Surrogate-model predictions for known or invented materials

Crystal & Functional & Remark & Work of separation [J/m²] \\
\hline
tetragonal Ag$_{2}$BaGeS$_{4}$(110) covered by rhombohedral NaLuS$_{2}$(0001) & ML-r2SCAN+rVV10 & this method failed a lab check & 0.69 \\
cubic GaSb(110) covered by rhombohedral LaCuO$_{2}$(01$\bar{1}$2), lattice match 2 & ML-r2SCAN+rVV10 & this method failed a lab check & 0.57 \\
P63/mmc Ti2AlN(0001) on R-3m CuGaO2(01-12) & ML-r2SCAN+rVV10 & this method failed a lab check & 3.57 \\
cubic BaMoO$_{3}$(100) covered by cubic GeTe(110) & ML-r2SCAN+rVV10 & this method failed a lab check & 0.93 \\
hexagonal Mo$_{2}$GaC(0001) covered by cubic Pd$_{3}$Sn(100) & ML-r2SCAN+rVV10 & this method failed a lab check & 4.63 \\
P63/mmc MoS2(0001) on Cmcm Ca3VN3(100) & ML-r2SCAN+rVV10 & this method failed a lab check & 0.69 \\
I41/amd TbAsO4(110) on P21/c HfO2(11-1) & ML-r2SCAN+rVV10 & this method failed a lab check & 1.60 \\
orthorhombic KO(111) covered by trigonal Cs$_{2}$PtC$_{2}$(10$\bar{1}$0) & ML-r2SCAN+rVV10 & this method failed a lab check & 0.48 \\